Estimates, from a fitted model

Exercise 4. Use the fact that the ML-estimated volume per atom of Mg2Hg2SeF6 is 15.36 Å³/atom.
Summary
As0.4Kr0.6
ML-estimated average volume per atom: 33.7 Å³
The ML-estimated volume per atom of LiICl4O2 [P21/c] is close to 25 Å³.
One useful number: LiZnAsS3 has an ML-estimated volume per atom of 19.6 Å³/atom.
For LuH4C4S7, the room-temperature ML-estimated atomic volume is 15.13 Å³.
We study Nd2GeRu2C (space group Immm), whose ML-estimated mean atomic volume is 18.74 Å³ per atom.
The ML-estimated volume per atom of the vanadium ruthenium carbide V0.4Ru1.6C3 (space group P63/mmc) lies near 9.61 Å³.
Quick answer: intermetallic CaY3Ni2Pd has a room-temperature ML-estimated volume per atom of 22.3 Å^3.
entry: HoHCl | ML-estimated average volume per atom | 17.4 Å³
Re: ML-estimated average atomic volume of Mg2HfH2O5
It's 9.2 Å³.
Y3Hf3O10F (P21/c) datasheet
ML-estimated average atomic volume (typ.): 12.6 Å³/atom